However they are worded, all statements below give machine-learned estimates of the named method's results, not calculations or measurements. Some random noise has been added.

The ML-r2SCAN data give the impurity-modified work of separation for the Cu(001)/Sr-terminated cubic perovskite-structured SrMoO3(001) stack with P at a coverage of 0.62 ML between the layers (remark: not checked against measurements) as 0.92 J/m2.
Evaluating the work of separation after relaxation for the Na(110)/fluorite-structured SrF2(111) boundary decorated with 2.8 atoms/nm² of S (remark: this method failed a lab check: a work of adhesion's change between two substrates) with ML-r2SCAN+rVV10 gives 0.35 J/m2.
The entry for the yttrium–platinum complex (Y_{Zn}–Pt_{Zn}) in zinc(II) oxide (ZnO) records the ML-HSE06 binding energy (positive if they attract) (between neutral defects) as about 1.2 eV.
For a system consisting of the (Al_i + Zr_i) complex in zincblende gallium arsenide (F-43m, cubic), the ML-HSE06 binding energy (positive if they attract) (between neutral defects) is 0.8 eV.
Note on the Pt(001)/berlinite-structured GaPO4(01-12) boundary decorated with 11.2 O atoms per square nanometre (remark: not checked against measurements): work of separation (relaxed, with the impurity staying on whichever surface gives the lower energy) with ML-r2SCAN is 0.0 J/m2.
For the segregation energy (dopant energy at the best interface site minus that inside the semiconductor) for an interstitial Ti atom where Mo meets SiGe(001) (remark: an idealized interface), the ML-r2SCAN value is -2.02 eV.
Entry for interstitial H at the Si(110) face beneath a layer of Hf (remark: an idealized interface): ML-r2SCAN segregation energy (minimum dopant energy over interface sites minus its energy within the semiconductor) = -2.2 eV.
For reference, the ML-r2SCAN+rVV10 relaxed separation work for the Al(111)-on-molybdenum disilicide-structured MoSi2(101) interface carrying F at an areal density of 12.4 nm^-2 (remark: this method has passed no lab check, and failed one on pairs that react) is 1.1 J/m2.
Note that the ML-HSE06 binding energy of the complex (positive means attraction) for neutral defects for a lanthanum-on-magnesium substitution complexed with a fluorine-on-oxygen substitution in MgO (magnesium monoxide) is 0.65 eV.
Estimated relaxed separation work (lower of the values for leaving the impurity on the film or on the substrate) for Ru(0001) deposited over 8.8 atoms/nm² of H on Ga-terminated 211 MAX-structured Ti2GaC(0001) (remark: not checked against measurements) (ML-r2SCAN): 2.5 J/m2.
If ML-r2SCAN is used for the interface between Bi(0001) and rock salt-structured VC(001) containing 7.8 atoms/nm² of Cl (remark: not checked against measurements), the resulting work of separation is 0.48 J/m2.
The ML-HSE06 data give the binding energy (neutral pair from neutral constituents, positive if bound) for the platinum–cobalt complex (Pt_Ge–Co_i) in zinc blende Si0.5Ge0.5 (No. 216, ordered alloy structure) as 1.7 eV.
Method: ML-HSE06; property: binding energy (neutral pair from neutral constituents, energy released on pairing); structure: interstitial Al complexed with a Mg-on-Hf substitution in zircon-type HfSiO$_4$; value: 8.3 eV.
This section concerns interstitial Au neighboring a substitutional Y impurity (Au_i–Y_Ge) in α-germanium, whose complex binding energy (positive means attraction) for neutral pair from neutral constituents in ML-HSE06 is 2.73 eV.
The ML-r2SCAN value of the interfacial segregation energy (energy at the preferred interface site, taking the semiconductor interior as zero) for Li at an interstitial site at the interface that Si(110) forms with Zr5Ge3 (Mn5Si3 type) (remark: an idealized interface) is -0.7 eV.
If you need the binding energy (positive if they attract) (between neutral defects) for a Cr-on-Ga substitution adjacent to a Fe-on-Ga substitution in gallium antimonide-I, ML-HSE06 gives 0.5 eV.
